ML-r2SCAN predicts that the (102) facet of TaCoGa₅ (space group #123) has a workfunction of 4.48 eV.